Estimates, from a fitted model

# ML-estimated band gap [electron volts]; ML-estimated bulk modulus [gigapascals]
ZrHg3Al6S14, 2.7 47.2
Ga$_{0.18}$In$_{0.82}$P, 1.6 71
AgBi(PCd$_3$)$_2$, 0.31 58
Tl$_{0.98}$Bi$_{0.02}$BSe$_3$, 1.6 23.2
GaAs$_{0.43}$Sb$_{0.57}$, 0.75 65
NbAgS$_2$O$_7$, 3.0 36.9
GeO0.8Se1.2, 2.7 23.4
K$_{0.9}$Cs$_{0.1}$EuS$_2$, 1.9 41.2
Pb0.7Sn0.3S, 0.77 44.2
InAs$_{0.71}$P$_{0.29}$, 0.62 61
Gd$_2$Se$_{0.95}$S$_{0.05}$O$_2$, 3.6 109
Sn0.35Ge0.65Se, 1.0 36.0
Rb0.2Na0.8HoGa4Se8, 2.4 33.1
Zn$_{0.4}$Ge$_{0.6}$, 0.73 70
Na0.02Rb1.98Zn3S4, 3.8 34.1
In$_{0.75}$Al$_{0.25}$SbO$_4$, 3.7 197
KSmGeS$_4$, 3.1 26.9
Co$_{11}$GeH$_{15}$C$_4$Br$_6$, 1.9 36.0
Mg$_{0.97}$MnIn$_2$Hg$_{0.03}$S$_5$, 2.1 65
BaIn2PdAg2S7, 1.6 48.8
ZnSc$_{1.99}$Y$_{0.01}$S$_4$, 2.1 85
Cu$_{1.6}$Al$_{0.9}$Se$_{1.4}$ (space group #122), 2.3 72
H₇RuCl₅O₇, 2.2 12.3
CeRh2BrS9, 1.1 47.7